Estimates, from a fitted model

# ML-estimated dielectric constant; ML-estimated bulk modulus B [GPa]; ML-estimated enthalpy of formation [eV/atom]; ML-estimated melting temperature [kelvins]
Sr2TbNbO6 | 28.9, 139, -3.40, 2641
Bi4Cl2O5 | 25.6, 44.3, -1.33, 1039
BrO4Ru | 9.2, 30.5, -0.51, 678
LiIn3Ge2O9 | 11.0, 126, -2.00, 1689
Nd2ZnGeB6O15 | 10.2, 139, -2.85, 1475
La2.5Pb0.5OsO7 | 25.6, 127, -2.72, 1837
SbBr5 (antimony pentabromide) | 6.0, 7.8, -0.47, 317
KOZrN | 26.9, 115, -2.16, 1847
NaO8Se2Y [P21/c, monoclinic] | 9.5, 73, -1.76, 1055
CoTi0.93Zr0.07O3 | 24.5, 183, -2.52, 1797
BaV2Se6 | 13.8, 30.0, -1.02, 1247
Al2PN | 10.9, 130, -1.06, 2233
DyZrTaO6 | 25.4, 166, -3.61, 2395
Ca2TeO4 | 10.1, 54, -2.53, 1554
CeV2Br2O8 | 10.8, 40.2, -2.23, 996
Ca0.63Sr0.37MnO3 [Pnma, orthorhombic] | 37.0, 173, -2.56, 1904